yttrium gallium garnet (Y3Ga5O12) was studied in ML-DFT-PBEsol, where its strongest infrared line's intensity equals 3576 km/mol.
Within ML-r2SCAN and HSE06, Ba6GeRu2O12Cl2 (P-3m1) is found to have a strongest infrared line's intensity of 4668 km/mol.
Sc3Co4Cu4AuO16 (Cmcm) was studied in ML-DFT-r2SCAN, where its strongest infrared line's intensity equals 3203 km/mol.
Within ML-PBEsol+U, BiIrTaO6 (C2) is found to have a strongest infrared line's intensity of 2077 km/mol.
Within ML-DFT-r2SCAN, MgMo2TeO9 (P2_1) is found to have a strongest infrared line's intensity of 1675 km/mol.
Fr2KFeF6 (Fm-3m) was studied in ML-r2SCAN+U and HSE06, where its strongest infrared line's intensity equals 1234 km/mol.
SnC (F-43m) was studied in ML-DFT-r2SCAN, where its strongest infrared line's intensity equals 1274 km/mol.
Ba2Na2AgSbP4 (P4/mbm) was studied in ML-r2SCAN+rVV10 and r2SCAN, where its strongest infrared line's intensity equals 1192 km/mol.
U(PO4)Br (Cmcm) was studied in ML-r2SCAN+U and HSE06, where its strongest infrared line's intensity equals 2208 km/mol.
Ca2AgAsS4 (Fmm2) was studied in ML-DFT-r2SCAN, where its strongest infrared line's intensity equals 623 km/mol.
bismuth bromide (P-31m) was studied in ML-r2SCAN+rVV10 and r2SCAN, where its strongest infrared line's intensity equals 344 km/mol.
indium(III) iodide (P-31m) was studied in ML-r2SCAN+rVV10 and r2SCAN, where its strongest infrared line's intensity equals 236 km/mol.
Sc3AsO6 (R-3) was studied in ML-DFT-r2SCAN, where its strongest infrared line's intensity equals 2669 km/mol.
AsTa7O19 (P-6c2) was studied in ML-DFT-r2SCAN, where its strongest infrared line's intensity equals 8491 km/mol.
NiAl8W7O32 (C2) was studied in ML-r2SCAN+U and HSE06, where its strongest infrared line's intensity equals 3933 km/mol.
Within ML-DFT-r2SCAN, Hf2WO6F2 (Cmme) is found to have a strongest infrared line's intensity of 3279 km/mol.
LiHf4SeN5 (P4/m) was studied in ML-DFT-r2SCAN, where its strongest infrared line's intensity equals 5964 km/mol.
Ca12In4SiGeAs16 (P-1) was studied in ML-r2SCAN+rVV10 and r2SCAN, where its strongest infrared line's intensity equals 1006 km/mol.
Li4GdSbO6 (C2) was studied in ML-DFT-r2SCAN, where its strongest infrared line's intensity equals 1172 km/mol.
Within ML-DFT-r2SCAN, marcasite-type osmium ditelluride is found to have a strongest infrared line's intensity of 277 km/mol.
Within ML-DFT-r2SCAN, PtSeO4 (Cc) is found to have a strongest infrared line's intensity of 890 km/mol.
CuAuInAlTe4 (I-4) was studied in ML-r2SCAN+rVV10 and r2SCAN, where its strongest infrared line's intensity equals 502 km/mol.
ZnCd7Te8 (F-43m) was studied in ML-r2SCAN+rVV10 and r2SCAN, where its strongest infrared line's intensity equals 1101 km/mol.
Ag2HgSiTe3S (Cm) was studied in ML-r2SCAN+rVV10 and r2SCAN, where its strongest infrared line's intensity equals 589 km/mol.